Task: estimate the ML-HSEsol result for LaNa16Ga8Al7Te32 (P-4).
Answer: predicted E_gap 2.38 eV